ML-r2SCAN+rVV10 gives amorphous Si54Al21B14Ti11 oxide (remark: a learned potential made the glass) a formation energy of -2.96 eV/atom.

ML-hybrid DFT (HSE06) predicts that Os$_{2}$BaO$_{6}$ (P-31m) has a predicted band gap of 2.25 eV.